Estimated by a model fitted to DFT

When a nearest-neighbor pair of interstitial F and Cl on the P site in zinc-blende InP is calculated with ML-estimated HSE06, the stabilization energy of the pair in Cl_P(+2) + F_i(-1) → Cl_P–F_i(+1) is 1.07 eV. We ran surrogate HSE06 on the nearest-neighbour configuration of Y occupying one Hf site and the Li_Hf substitutional defect in monoclinic HfO2 (P21/c) and found that its binding energy (positive if they attract) (Li_Hf(+1) + Y_Hf(0) → Li_Hf–Y_Hf(+1)) is 0.97 eV. We ran ML-r2SCAN on Cl substituting N and migrating via a N vacancy with charge +1 in BN (F-43m) (zinc-blende) and found that its kinetic barrier to long-range diffusion is 7.54 eV. We ran ML-estimated r2SCAN on C_int^0 in tetragonal ZrO2 and found that its diffusion barrier is 1.75 eV. We ran surrogate HSE06 on the Al_Si-Be_i complex in c-Si and found that its binding energy when E_F lies at mid-gap is 1.22 eV. We ran estimated HSE06 on the +2 state of vacancy-mediated P_Ge (V_Ge partner) in germanium and found that its migration barrier is 1.64 eV. We ran ML-predicted HSE06 on the Y_Al substitutional defect and Be occupying one Al site on neighbouring sites in α-Al2O3 and found that its reaction energy gain for Be_Al(0) + Y_Al(0) → Be_Al–Y_Al(0) is 0.51 eV. We ran surrogate HSE06 on a single Se atom replacing As paired with Si substituting for As at nearest-neighbour distance in zinc-blende GaAs (F-43m) and found that its binding energy (positive if they attract) (Se_As(+1) + Si_As(-1) → Se_As–Si_As(0)) is 0.28 eV. When N_int [+3] in Y2O3 (bixbyite) is calculated with ML-r2SCAN, the migration enthalpy is 1.02 eV. We ran ML-predicted HSE06 on a complex of a single Sr atom replacing Si and F occupying one O site at nearest-neighbour separation in hafnon (HfSiO4) and found that its energy gain upon F_O(+1) + Sr_Si(-2) → F_O–Sr_Si(-1) is 2.07 eV. We ran ML-HSE06 on Ag atom at an interstitial site with charge +2 in Ga2O3 (C2/m) (β-phase) and found that its kinetic barrier to long-range diffusion is 0.32 eV. When the nearest-neighbour pair of the O_N substitutional defect and an interstitial Cl atom in wurtzite GaN is calculated with surrogate HSE06, the binding energy (positive if they attract) (O_N(+1) + Cl_i(-1) → O_N–Cl_i(0)) is 1.3 eV. When Ta on the Ga sublattice as a nearest neighbour of one Be atom in an interstitial position in crystalline InGaZnO4, with Ga and Zn ordered in rows is calculated with ML-estimated HSE06, the binding energy (positive if they attract) (Ta_Ga(+2) + Be_i(+2) → Ta_Ga–Be_i(+4)) is -1.22 eV. When the nearest-neighbour configuration of substitutional Al on the Si site and an interstitial Cu atom in 3C-SiC is calculated with estimated HSE06, the binding energy (positive if they attract) (Al_Si(-1) + Cu_i(+1) → Al_Si–Cu_i(0)) is 0.87 eV. We ran estimated HSE06 on the Na_i defect paired with interstitial Co at nearest-neighbour distance in wurtzite AlN (remark: shallow levels aren't counted) and found that its transition level below conduction band (+2/+1) is 1.69 eV. When Ga on Te's site next to interstitial Li in sphalerite ZnTe is calculated with estimated HSE06 (remark: shallow levels aren't counted), the +1/0 ionization level above the VBM is 0.21 eV. We ran ML-predicted HSE06 on an interstitial Cl atom directly beside Fe substituting for Mo in 2H-MoS2 (P63/mmc) and found that its binding energy (positive if they attract) (between neutral defects) is 0.29 eV. When the vanadium interstitial next to B on the Si site in beta-Si$_3$N$_4$ is calculated with estimated HSE06 (remark: shallow levels aren't counted), the (0/-) thermodynamic transition level above the valence band edge is 4.59 eV. We ran ML-HSE06 on a single Fe interstitial directly beside one K atom in place of a host Zr atom in zircon-type ZrSiO4 (remark: shallow levels aren't counted) and found that its transition level above valence band (-2/-3) is 5.55 eV. When phosphorus on the lanthanum site beside iron on the lanthanum site in hexagonal La2O3 is calculated with ML-estimated HSE06 (remark: shallow levels aren't counted), the ε(-5/-6) measured down from the conduction band edge is 0.04 eV. When C replacing an O atom paired with Ga in place of one Zn atom in wurtzite ZnO is calculated with ML-estimated HSE06, the neutral binding energy is 1.5 eV. We ran ML-predicted HSE06 on Al on Hf's site next to a vacancy of O in HfZrO4 (Pc) (an ordered alloy) and found that its neutral complex dissociation energy is 3.54 eV. We ran ML-estimated HSE06 on an O_N substitution paired with interstitial Be in Si2N2O (Cmc21) (remark: shallow levels aren't counted) and found that its -2/-3 ionization level above the VBM is 6.3 eV.